{"formula": "MgCo2IrC", "sg": "P4/mmm, No. 123", "case": "migration of the cobalt vacancy, path: the easiest", "xc": "ML-r²SCAN on a learned potential's paths", "barrier height for migration [eV]": 1.9}
{"formula": "ScTi7Cr8", "sg": "Fm-3m, No. 225", "case": "migration of the chromium vacancy, path: the easiest", "xc": "ML-r²SCAN on a learned potential's paths", "barrier height for migration [eV]": 1.0}
{"formula": "C6H5O4N3", "sg": "P-1, No. 2", "case": "C_{i} diffusion, ion charge: 2, path: the easiest", "xc": "ML-r²SCAN on a learned potential's paths", "barrier height for migration [eV]": 0.8}
{"formula": "K2CaCd2O4", "sg": "C2/m", "case": "Cd migration by the vacancy mechanism, charge: 1, path: the easiest", "xc": "ML-HSE06 on a learned potential's paths", "barrier height for migration [eV]": 0.9}
{"formula": "Al4As2Se3", "sg": "P21", "case": "Al migration by the interstitial mechanism, charge: 2, path: the easiest", "xc": "ML-r²SCAN on a learned potential's paths", "barrier height for migration [eV]": 0.9}
{"formula": "Sc4Fe8Co5Si11", "sg": "P-4m2, No. 115", "case": "migration of the cobalt vacancy, path: the easiest", "xc": "ML-r²SCAN on a learned potential's paths", "barrier height for migration [eV]": 2.0}
{"formula": "YV3O9", "sg": "P21/m, No. 11", "case": "migration of the yttrium vacancy, ion charge: 3, path: the easiest", "xc": "ML-HSE06 on a learned potential's paths", "barrier height for migration [eV]": 2.5}
{"formula": "ditantalum carbide", "sg": "P-31m, No. 162", "case": "Ta_{i} diffusion, path: the easiest", "xc": "ML-r²SCAN on a learned potential's paths", "barrier height for migration [eV]": 1.0}
{"formula": "Ca3PuMoO7", "sg": "P21/m, No. 11", "case": "Ca_{i} diffusion, ion charge: 2, path: the easiest", "xc": "ML-HSE06 on a learned potential's paths", "barrier height for migration [eV]": 0.5}
{"formula": "Be4Sb2Te3", "sg": "I41/amd", "case": "Te migration by the vacancy mechanism, charge: -2, path: the easiest", "xc": "ML-r²SCAN+rVV10 on a learned potential's paths", "barrier height for migration [eV]": 2.1}
{"formula": "Ca4TeS3", "sg": "P4/mmm, No. 123", "case": "Te_{i} diffusion, ion charge: 1, path: the easiest", "xc": "ML-HSE06 on a learned potential's paths", "barrier height for migration [eV]": 0.2}
{"formula": "LiBaAcIrO6", "sg": "F-43m, No. 216", "case": "migration of the oxygen vacancy, ion charge: -2, path: the easiest", "xc": "ML-HSE06 on a learned potential's paths", "barrier height for migration [eV]": 0.8}
{"formula": "FeAlO3", "sg": "Pm-3m, No. 221", "case": "migration of the iron vacancy, ion charge: 3, path: the easiest", "xc": "ML-HSE06 on a learned potential's paths", "barrier height for migration [eV]": 1.5}
{"formula": "LaAgO2", "sg": "R-3m, No. 166", "case": "Ag_{i} diffusion, ion charge: 1, path: the easiest", "xc": "ML-r²SCAN on a learned potential's paths", "barrier height for migration [eV]": 0.4}
{"formula": "BeMoN2", "sg": "R3m, No. 160", "case": "Be_{i} diffusion, ion charge: 2, path: the easiest", "xc": "ML-r²SCAN on a learned potential's paths", "barrier height for migration [eV]": 0.8}
{"formula": "Ca2OS", "sg": "I-42d", "case": "O migration by the vacancy mechanism, charge: -2, path: the easiest", "xc": "ML-r²SCAN on a learned potential's paths", "barrier height for migration [eV]": 1.4}
{"formula": "In8SbAs7", "sg": "Pmn21, No. 31", "case": "migration of the indium vacancy, ion charge: 3, path: the easiest", "xc": "ML-r²SCAN on a learned potential's paths", "barrier height for migration [eV]": 1.5}
{"formula": "RbThS2F", "sg": "P21/m, No. 11", "case": "migration of the rubidium vacancy, ion charge: 1, path: the easiest", "xc": "ML-HSE06 on a learned potential's paths", "barrier height for migration [eV]": 0.7}
{"formula": "LiSc2O3", "sg": "Cmmm", "case": "O migration by the interstitial mechanism, path: the easiest", "xc": "ML-r²SCAN on a learned potential's paths", "barrier height for migration [eV]": 0.7}
{"formula": "Zn2SnO4", "sg": "P4122", "case": "Zn migration by the vacancy mechanism, charge: 2, path: the easiest", "xc": "ML-r²SCAN on a learned potential's paths", "barrier height for migration [eV]": 0.3}
{"formula": "YCo2Cu", "sg": "Pmma, No. 51", "case": "migration of the cobalt vacancy, path: the easiest", "xc": "ML-r²SCAN on a learned potential's paths", "barrier height for migration [eV]": 1.1}
{"formula": "CaAcZrNb2Hg2", "sg": "Fm-3m", "case": "Hg migration by the vacancy mechanism, path: the easiest", "xc": "ML-r²SCAN on a learned potential's paths", "barrier height for migration [eV]": 1.2}
{"formula": "LiCd2InO4", "sg": "Pmn21, No. 31", "case": "Li_{i} diffusion, ion charge: 1, path: the easiest", "xc": "ML-r²SCAN on a learned potential's paths", "barrier height for migration [eV]": 0.6}
{"formula": "In3AlP4", "sg": "P-43m, No. 215", "case": "Al_{i} diffusion, ion charge: 3, path: the easiest", "xc": "ML-HSE06 on a learned potential's paths", "barrier height for migration [eV]": 1.6}